Output of a DFT surrogate (not first-principles results):

We ran ML-r2SCAN+rVV10 on Cd(0001)/Rb2S5(001) (remark: this method failed a lab check) and found that its work per unit area to separate the interface into two free surfaces is 0.38 J/m^2. When the (11-20) surface of BaTaNbO6 in R3 (from the bulk band edges) is calculated with ML-DFT-r2SCAN, the ionization potential (IP) is 7.40 eV. When an Al dopant on a P site (Al_P) in tetragonal InGa3P4 in I-42m is calculated with ML-DFT-HSE06 (remark: further charges may be stable), the (+1/0) defect level above the top of the valence band is 0.60 eV. We ran ML-HSE06 with spin–orbit coupling on ZnTe/Cd0.1875Zn0.8125O on ZnO(10−10) (remark: this method failed a lab check) and found that its CBM of Cd0.1875Zn0.8125O relative to ZnTe is -1.14 eV. We ran ML-DFT-r2SCAN on Ti2CTe in R3m and found that its predicted bandgap energy is 0.00 eV. When orthorhombic Na3LuScAg3F12 in Pnc2 is calculated with ML-DFT-r2SCAN (remark: without LO-TO splitting), the highest-frequency Γ mode without LO–TO splitting is 517 1/cm. We ran ML-DFT-HSE06 on a Ta-on-Pr antisite defect (Ta_Pr) in monoclinic PrTaO4 (praseodymium orthotantalate) in C2/c (remark: further charges may be stable; 4f levels left out) and found that its acceptor ionization energy (0/−1) is 5.13 eV. When monoclinic Fe3OH11 in P21 is calculated with ML-r2SCAN+U+rVV10, the average electron effective mass is 5.3 m_0.